Machine-learning estimates, not calculations

{"formula": "Ag₂BaS₂(101̄1) grown on triclinic HfZrO₄(101) [baddeleyite (-101)]", "xc": "ML-predicted r2SCAN+rVV10", "work of separation [J/m²]": 0.88}
{"formula": "Ti(0001) deposited on corundum-structured Ga₂O₃(0001)", "xc": "ML-predicted r2SCAN+rVV10", "remark": "this method failed a lab check: a work of adhesion's change between two substrates", "work of separation [J/m²]": 3}
{"formula": "Al(001) deposited on VN(110)", "xc": "ML-predicted r2SCAN+rVV10", "remark": "this method has passed no lab check, and failed one on pairs that react", "work of separation [J/m²]": 2.7}
{"formula": "P-6m2 NbN(10-10) on Pmn21 Ag3PS4(100)", "xc": "ML-predicted r2SCAN+rVV10", "remark": "this method failed a lab check: work of separation", "work of separation [J/m²]": 0.79}
{"formula": "Au(100) grown on SrZn₂As₂(101̄1)", "xc": "ML-predicted r2SCAN+rVV10", "remark": "this method failed a lab check: work of separation", "work of separation [J/m²]": 1.3}
{"formula": "c-BN(110) grown on LiI(110)", "xc": "ML-predicted r2SCAN+rVV10", "work of separation [J/m²]": 0.31}
{"formula": "ZrSi₂(010) grown on Ni₂In₃(0001)", "xc": "ML-predicted r2SCAN+rVV10", "work of separation [J/m²]": 2.61}
{"formula": "Pm-3n Mo3Ga(100) on Pm-3m SrTl(100)", "xc": "ML-predicted r2SCAN+rVV10", "work of separation [J/m²]": 2.44}
{"formula": "Ni₂Si(001) grown on Ba₃W₂O₉(011̄2)", "xc": "ML-predicted r2SCAN+rVV10", "remark": "this method failed a lab check: work of separation", "work of separation [J/m²]": 0.99}
{"formula": "V(100) grown on hexagonal Si₃N₄(101̄0)", "xc": "ML-predicted r2SCAN+rVV10", "remark": "this method failed a lab check: work of separation", "work of separation [J/m²]": 3.86}
{"formula": "Pt(001) deposited on YAlO₃(010)", "xc": "ML-predicted r2SCAN+rVV10", "remark": "this method failed a lab check: a work of adhesion's change between two substrates", "work of separation [J/m²]": 2.41}
{"formula": "Pnma MgB4(101) on F-43m HfPdSn(100)", "xc": "ML-predicted r2SCAN+rVV10", "work of separation [J/m²]": 2.02}
{"formula": "Pnma Pt3Ge2(001) on P63/mmc NiSb(10-11)", "xc": "ML-predicted r2SCAN+rVV10", "work of separation [J/m²]": 2.04}
{"formula": "CuMnAs(001) grown on ZrSi₂(001)", "xc": "ML-predicted r2SCAN+rVV10", "work of separation [J/m²]": 2.97}
{"formula": "Na₂S(111) grown on CaMg₂Bi₂(0001)", "xc": "ML-predicted r2SCAN+rVV10", "work of separation [J/m²]": 0.99}
{"formula": "P4/mmm MnPt(001) on Pm-3m HfIr3(111)", "xc": "ML-predicted r2SCAN+rVV10", "work of separation [J/m²]": 4.68}
{"formula": "cubic ZnS(110) grown on BaCO₃(001)", "xc": "ML-predicted r2SCAN+rVV10", "work of separation [J/m²]": 0.35}
{"formula": "Mg(0001) deposited on tetragonal zirconia-structured HfO₂(001)", "xc": "ML-predicted r2SCAN+rVV10", "remark": "this method failed a lab check: a work of adhesion's change between two substrates", "work of separation [J/m²]": 0.88}
{"formula": "I41/amd Mo2N(001) on Fm-3m La(100)", "xc": "ML-predicted r2SCAN+rVV10", "work of separation [J/m²]": 2.53}
{"formula": "Mo₂N(100) grown on Li(110)", "xc": "ML-predicted r2SCAN+rVV10", "work of separation [J/m²]": 2.11}
{"formula": "SiTe₂(011̄1) grown on ZrH₂(101)", "xc": "ML-predicted r2SCAN+rVV10", "work of separation [J/m²]": 1.47}
{"formula": "BaNb₄O₆(100) grown on Ge(100)", "xc": "ML-predicted r2SCAN+rVV10", "remark": "this method failed a lab check: work of separation", "work of separation [J/m²]": 2.46}
{"formula": "Pd₄Se(100) grown on Nb₃Si₂(100)", "xc": "ML-predicted r2SCAN+rVV10", "work of separation [J/m²]": 4.65}
{"formula": "I4/m Ta4N5(001) on F-43m NiMnSb(100)", "xc": "ML-predicted r2SCAN+rVV10", "work of separation [J/m²]": 2.51}